Machine-learning estimates (not first-principles results)

ML-r2SCAN predicts that triclinic TlCrSeO₆ (P1̄) (remark: without LO-TO splitting) has a highest zone-center phonon frequency of 745 cm-1.
ML-r2SCAN+U predicts that hexagonal Ba₅Mn₃O₁₂H (P6₃/m) (remark: without LO-TO splitting) has a highest zone-center phonon frequency of 2166 cm-1.
ML-r2SCAN predicts that monoclinic sodium ozonide (P2₁/c) (remark: without LO-TO splitting) has a highest zone-center phonon frequency of 1157 cm-1.
ML-r2SCAN gives orthorhombic SrAl₄S₇ (Pnna) (remark: without LO-TO splitting) a highest zone-center phonon frequency of 544 cm-1.
ML-r2SCAN gives monoclinic CaMnAl₂O₆ (P2₁) (remark: without LO-TO splitting) a highest zone-center phonon frequency of 813 cm-1.
ML-r2SCAN predicts that NdRhIn (P-62m) (remark: without LO-TO splitting) has a highest zone-center phonon frequency of 174 cm-1.
ML-r2SCAN predicts that pyrochlore europium hafnate (remark: without LO-TO splitting) has a highest zone-center phonon frequency of 754 cm-1.
ML-r2SCANh gives orthorhombic Ti₂PoS₆ (Pnma) (remark: without LO-TO splitting) a highest zone-center phonon frequency of 412 cm-1.
ML-r2SCAN predicts that monoclinic FrCOF₃ (P2₁/c) (remark: without LO-TO splitting) has a highest zone-center phonon frequency of 1593 cm-1.
ML-r2SCAN+rVV10 predicts that triclinic TlS₃Br (P1̄) (remark: without LO-TO splitting) has a highest zone-center phonon frequency of 537 cm-1.
ML-r2SCAN gives CeCuO2 (R-3m) (remark: without LO-TO splitting) a highest zone-center phonon frequency of 643 cm-1.
ML-r2SCAN predicts that orthorhombic ordered Sr₇Cd₀.₅Zn₀.₅O₈ (Pmmm) (remark: without LO-TO splitting) has a highest zone-center phonon frequency of 472 cm-1.
ML-r2SCAN predicts that tetragonal Zr(P₂S₆)₂ (I4₁/a) (remark: without LO-TO splitting) has a highest zone-center phonon frequency of 652 cm-1.
ML-r2SCAN predicts that cubic Ru₂ZrGa (Fm3̄m) (remark: without LO-TO splitting) has a highest zone-center phonon frequency of 221 cm-1.
ML-r2SCAN+rVV10 gives orthorhombic NiSi₃ (Cmcm) (remark: without LO-TO splitting) a highest zone-center phonon frequency of 448 cm-1.
ML-r2SCAN+rVV10 predicts that trigonal Ba₁₀Ca₂Te₃S₉ (P3c1) (remark: without LO-TO splitting) has a highest zone-center phonon frequency of 256 cm-1.